Estimates for ideal, clean interfaces

Crystal & Functional & Remark & Result \\
\hline
α-SeO2(100) with a rhombohedral Fe2O3(0001) overlayer & estimated r²SCAN+rVV10 & - & work per unit area to separate the interface into two free surfaces 0.54 J/m^2 \\
Rh(111) on MoO2(−101) (tugarinovite structure) & estimated r²SCAN+rVV10 & this method has passed no lab check, and failed one on pairs that react & reversible work per unit area to separate the interface into two free surfaces 1.87 J/m^2 \\